Estimates, from a fitted model

For each compound: ML-estimated a-axis lattice constant [Å]; ML-estimated melting point [K]; ML-estimated modulus of compression [GPa]; ML-estimated Debye temperature θ_D [K]; ML-estimated thermal conductivity [W/mK]
Ba2LaVO6 (space group Fm-3m) is 8.5, 2016, 87, 306, 1.72
Eu3Cu8Bi4 (space group P6_3mc) is 4.99, 1075, 54, 176, 11.5
NaSn2Pd (space group Fm-3m) is 7.4, 865, 58, 207, 26.0
AgSn4P3S12 (space group R3c) is 10.1, 783, 21.5, 198, 0.70
Ba2Co0.95Cu2Ni0.05S2O2 (space group I4/mmm) is 4.05, 1491, 72, 260, 1.60
Sr0.67Mg0.33CuO2 (space group P4/mmm) is 4.00, 1605, 101, 444, 4.38
Mg3Cr2Ge3O12 (space group Ia-3d) is 11.4, 2037, 163, 626, 4.21
Lu12Fe2.5Pb2.5 (space group I4/mmm) is 9.8, 1497, 65, 193, 1.11
TaMnAl (space group P6_3/mmc) is 4.96, 1865, 180, 422, 7.3
NaAl3B (space group P6/mmm) is 4.27, 1144, 64, 500, 24.0
BaFe1.8Co0.2As2 (space group I4/mmm) is 3.98, 1531, 69, 296, 2.00
Ca1.8Nd2.2Bi3 (space group I-43d) is 8.7, 1816, 51, 183, 1.46
Pb0.74Sn0.26Te (space group Fm-3m) is 6.5, 1137, 40.4, 176, 1.83
Rb2Hg6S7 (space group P4_2nm) is 14.1, 934, 37.3, 156, 0.60
LiGe4Ir (space group I4/mcm) is 6.6, 1146, 107, 339, 10.1
SmCd3P3 (space group P6_3/mmc) is 4.23, 1325, 64, 273, 2.77
SmMn2Pd0.33C1.67 (space group I4/mmm) is 4.12, 1729, 128, 385, 5.8
Li2MnH2 (space group I4/mmm) is 4.09, 993, 40.6, 545, 5.0
ErZrCu7 (space group P6_3/mmc) is 5.81, 1301, 114, 286, 24.5
NiHg6Cl8 (space group Fm-3m) is 9.8, 579, 24.7, 126, 0.401
V0.8La0.2Au0.947Sb2 (space group P4/nmm) is 6.8, 1165, 94, 215, 1.49
Ta0.91W0.09C (space group Fm-3m) is 4.81, 3777, 352, 580, 35.9
CsNdF4 (space group P-6) is 7.7, 1186, 46.2, 245, 1.64
NdMgAsO (space group P4/nmm) is 4.13, 2021, 82, 363, 4.21